This document contains no calculations or measurements, only machine-learned estimates of what each named method would give. Some random noise has been added.

In the ML-predicted HSE06 hybrid DFT description of interstitial Cr next to interstitial Mo in 2H-WSe2 (P63/mmc), the binding energy (positive if they attract) (between neutral defects) is 3.1 eV.
System: Hf_{i}–S_{i} in 2H-tungsten(IV) selenide (P6_3/mmc, No. 194); functional: ML-predicted HSE06 hybrid DFT; binding energy (positive = bound) for neutral defects: about 1.43 eV.
For the ($\mathrm{Ga_{Sn}}$–$\mathrm{Hf_{i}}$) defect complex in α-SnO (P4/nmm, No. 129), the complex binding energy (positive = bound) for neutral defects at the ML-predicted HSE06 hybrid DFT level of theory is about 1.67 eV.
Using ML-predicted HSE06 hybrid DFT, we find that the association energy (neutral pair from neutral constituents, positive means attraction) for a vacancy–Ag defect pair (Vac_O–Ag_i) in rock-salt magnesium oxide is 5.4 eV.
ML-predicted HSE06 hybrid DFT | Sc on C's site next to interstitial F in C (Fd-3m) | pair binding energy for neutral defects (energy released on pairing) | 3.88 eV
